Machine-learning estimates, not calculations

At the estimated HSE06 level, C on Hf's site next to F on O's site in monoclinic HfO2 (space group P21/c) shows a pair binding energy ((C_Hf–F_O)′′′ formed from C_Hf′′′′ + F_O^{•}, isolated defects minus complex) of 1.76 eV.

According to ML-predicted HSE06, Si on Al's site next to interstitial Fe in α-Al2O3 (space group R-3c) has a pair binding energy ((Si_Al–Fe_i)^{•} formed from Si_Al^{•} + Fe_i^{×}, isolated defects minus complex) of 0.32 eV.

At the estimated HSE06 level, the Mg_Si–F_i pair in 4H-silicon carbide shows a pair binding energy ((Mg_Si–F_i)′′′ formed from Mg_Si′′ + F_i′, isolated defects minus complex) of -0.52 eV.